Learned estimates of DFT results for known or invented materials

Formula; Space group; Case; Theory; Remark; Transition level above valence band (+1/0) [eV]
BaSe; Fm-3m; Sm-on-Ba substitution (SmBa); ML-HSE; "further charges may be stable; 4f levels left out"; 2.80
Ba4Ti3O10; Fmm2; Nb on Ti's site; ML-HSE; further charges may be stable; 3.50
IrO6Y3; R-3; F-on-O substitution (FO); ML-r²SCAN with HSE06 band edges; further charges may be stable; 1.70
Li4P2S6; P-3m1; Cl on S's site; ML-DD-RSH-CAM; further charges may be stable; 2.23
Hf3O8Sn; P2; Cl-on-O substitution (ClO); ML-r²SCAN with HSE06 band edges; further charges may be stable; 4.66
CuGaO3SSr2; P4/nmm; Br-on-O substitution (BrO); ML-r²SCAN with HSE06 band edges; further charges may be stable; 2.06
Be2MgS3; Cc; Al-on-Mg substitution (AlMg); ML-r²SCAN with HSE06 band edges; further charges may be stable; 3.86
Al2Ge3In2O12; P-4n2; Cr-on-In substitution (CrIn); ML-HSE; further charges may be stable; 1.08
Al3CuF5Mo3O12; P21/c; Zr-on-Al substitution (ZrAl); ML-r²SCAN with HSE06 band edges; further charges may be stable; 2.97
Al2C3N6; R-3c; La-on-Al substitution (LaAl); ML-r²SCAN with HSE06 band edges; further charges may be stable; 0.59
Ga2O3; Pbcn; Cl on O's site; ML-HSE; further charges may be stable; 4.35
CaGa3P5; F-43m; Cu interstitial (Cu_i); ML-r²SCAN with HSE06 band edges; further charges may be stable; 1.20
Be4Ge9O25Sm2; Pna21; Be vacancy (VBe); ML-r²SCAN with HSE06 band edges; "further charges may be stable; 4f levels left out"; 1.40
OsP2; P21/c; S-on-P substitution (SP); ML-r²SCAN with HSE06 band edges; further charges may be stable; 1.22
MoSe2Te2W; P-6m2; H interstitial (H_i); ML-HSE; further charges may be stable; 1.03
BaO5Se2; P21/c; Ba on the Se site (BaSe); ML-HSE; further charges may be stable; 1.46
LiBa4W2N7; P2/c; N on Li's site; ML-r²SCAN with HSE06 band edges; further charges may be stable; 1.18
tetragonal NbO5P; -; Nb vacancy (VNb); ML-HSE; further charges may be stable; 1.48
α-LiMgN; F-43m; C-on-N substitution (CN); ML-r²SCAN with HSE06 band edges; further charges may be stable; 0.86
AcO4V; P21/c; O vacancy (Vac_O); ML-DD-RSH-CAM; further charges may be stable; 5.50
BrCuO2Sr2; R-3m; H interstitial (H_i); ML-r²SCAN with HSE06 band edges; further charges may be stable; 2.23
GeNa4O4; P-1; Sb-on-Ge substitution (SbGe); ML-r²SCAN with HSE06 band edges; further charges may be stable; 3.25
Ag2Ba7Ga5La3O20; P212121; Ga vacancy (VGa); ML-r²SCAN with HSE06 band edges; further charges may be stable; 0.88
AsInS4; I-4; F-on-S substitution (FS); ML-r²SCAN+rVV10 with HSE06 band edges; further charges may be stable; 1.30